Estimates, from a fitted model

# ML-estimated bandgap [eV]; ML-estimated thermal conductivity [W/mK]; ML-estimated volume per atom V₀ [Å³ per atom]; ML-estimated Debye temperature [kelvins]; ML-estimated highest Raman-active frequency [cm⁻¹]
CsPrGeS4 = 3.29 0.9 28.1 200 430
K2HfGe3O9 = 4.98 2.5 14.80 410 910
Cs0.94K0.06TaTeO6 = 3.41 2.3 15.74 340 940
Ru0.06Ti0.94O2 = 2.90 5.9 10.70 700 830
Pbcn MgTa2S6 = 1.24 2.9 20.3 260 420
ordered GaAgTe1.5Se0.5 = 1.33 0.9 28.2 180 230
AlSnPSe = 1.17 4.5 23.9 250 400
Sr2Sb0.06Nb1.94O7 = 3.93 1.4 13.62 430 880
KSc0.6Ce0.4Se2 = 1.97 1.5 27.9 240 250
Ga2Se5 = 1.94 1.2 25.0 220 300
Cs3SmAs2O8 = 5.15 1.3 19.20 260 880
La0.67Se1.96Te0.04 = 1.34 2.4 26.4 220 240
I4/mmm Sr2ZnO2Br2 = 3.52 1.8 20.0 270 470
Sr3Sb2O8 = 4.03 2.2 14.23 380 780
NaTi2F7 = 5.14 2.3 12.68 420 610
La1.36Ba0.64NiO4 = 2.20 3.0 13.87 350 700
Ti0.04Zr0.96O2 = 4.76 5.1 11.40 590 750
H2CrSe2O6 = 3.34 2.1 12.15 340 1700
Ba0.78Eu0.22SnO3 = 3.31 3.5 14.13 470 720
ordered AlSn0.5Ge0.5S3 = 2.25 1.2 23.1 260 510
Ca1.6Ba0.4Ag3TaO6 = 3.03 1.4 15.17 280 720
LiMn2AlS4 = 3.36 3.7 20.8 320 440
KCrP2Se6 = 1.26 1.3 25.8 170 510
RbAgZrS3 = 1.82 0.76 24.0 220 340
Dy3NaGe0.82Sn0.18Se7 = 1.98 0.76 23.8 230 280
I-42d CdGeAs1.94Sb0.06 = 0.54 3.9 25.0 250 270
Be2ZnAgAsSe5 = 1.87 0.9 21.1 250 520
CdCu2(PS3)2 = 2.41 1.2 20.0 250 590
Pr2TeSe6 = 0.98 3.2 26.6 210 220
CoZnW3O8 = 1.53 4.3 10.89 390 790
Se3N2O14 = 3.80 2.3 14.48 240 1600
Fm-3m Pb0.5Sn0.5Se = 0.09 1.6 28.0 180 45